Read every value below as a machine-learned estimate of what the stated method would give, not as a calculation or measurement. Some random noise has been added.

The interfacial work of separation that ML-estimated r2SCAN+rVV10 assigns to Mo (110) on tetragonal zirconia-type ZrO$_{2}$ (001) with 8.9 atoms of B per square nanometre where the two meet (remark: this method failed a lab check: a work of adhesion's change between two substrates) is 2.16 J/m².
In ML-estimated r²SCAN, the interfacial work of separation (both surfaces relaxed, impurity retained by the one that binds it more strongly) associated with the In (101)/baddeleyite-type ZrO$_{2}$ (111) interface after the addition of a sheet density of 5.4e14 O atoms per cm² (remark: not checked against measurements) is about 1.2 J/m².
The entry for the Ge_{Si}–Zrᵢ pair in silicon-I records the ML-estimated HSE06 pairing energy (energy released on pairing) for neutral pair from neutral constituents as about 0.16 eV.
Evaluating the work of separation after relaxation for Sn (100) on Ti-terminated Ti$_{5}$Si$_{3}$ (0001) with Cl at 1.25 monolayer coverage where the two meet (remark: not checked against measurements) with ML-estimated r²SCAN gives about 0.0 J/m².
Next is Pt on Si's site next to Ta on Si's site in diamond cubic Si (Fd-3m), where ML-estimated HSE06 puts the binding energy (positive if they attract) (between neutral defects) at 1.8 eV.
The binding energy (positive if they attract) (between neutral defects) that ML-estimated HSE06 assigns to the complex formed by interstitial Al and Ca-site Ni (Alᵢ–Ni_Ca) in cubic calcium difluoride is 3.8 eV.
ML-estimated HSE06 puts the binding energy (positive if they attract) (between neutral defects) for Ge on Ga's site next to Pt on Ga's site in zinc-blende GaP (F-43m) at about 0.9 eV.
Estimated stepwise interstitial binding energy for an extra Al atom between lattice sites held at a vacant site bordered by one Te in substitutional positions in silicon-I (remark: all defects neutral) (ML-estimated HSE06): about 5.4 eV.
Using ML-estimated r²SCAN, we find that the interfacial segregation energy (energy at the preferred interface site, taking the semiconductor interior as zero) for a single Te atom replacing Si at the interface between YH$_{2}$ and Si (100) (remark: an idealized interface) is about -2.47 eV.
